At the ML-r2SCAN level, tetragonal La$_2$Pd$_4$PtIn$_3$ (P-4m2, tetragonal) shows an estimated band gap E$_g$ of 0.00 eV.